Estimates from a network trained on simulations for possibly hypothetical materials (not first-principles results):

## Y2Co5Si4 (Fmmm)
ML-DFT (r2SCAN) results
free-carrier plasma frequency: 3.0 eV

## ScZnSi (P6_3/mmc)
ML-DFT (r2SCAN) results
free-carrier plasma frequency: 3.4 eV

## Ba2LaAl (R3m)
ML-r2SCAN+rVV10 results
free-carrier plasma frequency: 1.4 eV

## Zr3MnAg (Fmmm)
ML-DFT (r2SCAN) results
free-carrier plasma frequency: 2.5 eV